Within ML-r2SCAN+U, Eu₂V₂O₇ (R-3m, #166) is found to have a G-modulus of 40 GPa.
The (011) surface of Ni3Cu13 (Amm2) was studied in ML-RPBE, where its CH₃ adsorption energy (RPBE) equals 0.9 eV.
the Nb₃BiZn (110) surface (P2₁3, #198) was studied in ML-DFT-r2SCAN, where its DFT-r2SCAN NH₂ adsorption energy equals -1.5 eV.
Within an ML model of a dielectric-dependent hybrid + SOC, the LaGa₀.₇₅Sc₀.₂₅O₃/SrSnO₃ interface, strained to Ca₀.₅Pb₀.₅ZrO₃ (001) (remark: this method failed a lab check) is found to have a VBM of LaGa₀.₇₅Sc₀.₂₅O₃ relative to SrSnO₃ of 0.7 eV.
Within ML-DFT-PBEsol, CaLaAl2 (P213) is found to have a resistivity ρ at 300 K of 122 micro-ohm cm.
the Si₀.₇₁₈₇₅Ge₀.₁₈₇₅Sn₀.₀₉₃₇₅/Si interface, strained to Si₀.₅Ge₀.₅ (001) was studied in ML-HSE06 + SOC (remark: this method failed a lab check), where its VBM of Si₀.₇₁₈₇₅Ge₀.₁₈₇₅Sn₀.₀₉₃₇₅ relative to Si equals 0.3 eV.
Within ML-r2SCAN+rVV10, Li(110) on WO2(111) (tugarinovite structure) (remark: this method failed a lab check) is found to have a work of separation of 2.2 J m⁻².
Within ML-r2SCAN+rVV10, a-Si₂₀.₄Ta₆.₇Ca₃.₇Ti₂.₇O₆₆.₆ (remark: a learned potential made the glass) is found to have a density (d) of 3.6 g/cm^3.
the Si₂Sn₃GePb₆S₂₄ (10-10) surface (P6₃mc, #186) was studied in ML-r2SCAN+rVV10, where its E_surf equals 0.4 J m⁻².
The (11-22) surface of LiTaSe2 (P63/mmc) was studied in ML-DFT-r2SCAN, where its E_surf equals 0.9 J m⁻².
Within ML-r2SCAN+rVV10 with HSE06 band edges, the Os(0001)/MgAl₂O₄(001) interface is found to have an Ec − EF at the interface of 3.7 eV.
Within ML-DFT-r2SCAN, Ce3MnGaS7 (P63) (remark: without LO-TO splitting) is found to have a highest optical phonon frequency at Γ of 377 cm-1.